Approximate values from a learned model for real and hypothetical materials:

ML-r2SCAN predicts that Sc6TeO12 (R-3) (at 300 K) has a lattice thermal conductivity κ_L of 7 W/mK. ML-r2SCAN+rVV10 predicts that La3AlVS7 (P63) (calculated at 300 K) has a lattice thermal conductivity κ_L of 2.3 W/mK.